# Neural-network predictions

Calculations on the junction between Si1−xGex (x = 0.3125) and Si1−xGex (x = 0.53125) on GaAs(001) with ML-HSE06 + SOC (remark: this method failed a lab check) yield a hole barrier from the first layer into the second of -0.11 eV.

Calculations on Ba3V4Ag3 (I4/mcm) with ML-DFT-r2SCAN yield an estimated band gap of 0.00 eV.

Calculations on O8SiTe3 (Ia-3) with ML-DFT-r2SCAN yield a hole mass of 6.8 m_e.

Calculations on Al3Cd2In2 (P-1) with ML-DFT-r2SCAN yield a plasma frequency of 8.08 eV.